Estimated by a model fitted to DFT

At the surrogate r²SCAN+rVV10 level, a film of antiperovskite Ti₃InN(100) on rock-salt NiO(100) (remark: this method failed a lab check: work of separation) shows an interface separation energy of 3.32 J m⁻². According to surrogate r²SCAN+rVV10, a film of TiSi₂(010) (Fddd) on cubic CsBr(110) (remark: this method failed a lab check: work of separation) has an interface separation energy of 0.49 J m⁻².